Machine-learning estimates, not calculations

{"formula": "wurtzite zinc oxide", "case": "Fe(i) migration, q=+2", "xc": "ML-estimated HSE06", "migration barrier [eV]": 0.9}
{"formula": "sinoite (disilicon dinitride oxide)", "case": "Ta(Si)-O(N) pair", "xc": "estimated HSE06", "remark": "shallow levels aren't counted", "(0/+) defect level above the top of the valence band [eV]": 3.21}
{"formula": "anatase TiO2", "sg": "I41/amd", "case": "As on Ti's site next to Zr on Ti's site", "xc": "surrogate HSE06", "binding energy ((As(Ti)-Zr(Ti))^• from As(Ti)^• + Zr(Ti)^×, energy cost of separating the pair) [eV]": 0.05}
{"formula": "zinc-blende SiGe", "sg": "F-43m", "case": "C on Si's site next to Mg on Si's site, an ordered alloy", "xc": "ML-estimated HSE06", "binding energy (neutral defects, energy cost of separating the pair) [eV]": 0.35}
{"formula": "diamond cubic silicon", "sg": "Fd-3m, #227", "case": "Li(i)-Ag(Si) pair", "xc": "ML-predicted HSE06", "binding energy ((Ag(Si)-Li(i))^• from Ag(Si)^× + Li(i)^•, energy cost of separating the pair) [eV]": 0.42}
{"formula": "2H-WSe2", "sg": "P63/mmc", "case": "La on W's site next to Nb on W's site", "xc": "estimated HSE06", "binding energy ((La(W)-Nb(W))′ from La(W)^× + Nb(W)′, energy cost of separating the pair) [eV]": 0.16}
{"formula": "low quartz (silica)", "case": "Ge(Si)-Br(O) pair", "xc": "surrogate HSE06", "binding energy ((Br(O)-Ge(Si))^× from Br(O)^× + Ge(Si)^×, energy cost of separating the pair) [eV]": 1.23}
{"formula": "zinc-blende boron nitride", "case": "F(i)-O(N) pair", "xc": "ML-predicted HSE06", "binding energy ((O(N)-F(i))^• from O(N)^• + F(i)^×, energy cost of separating the pair) [eV]": 0.89}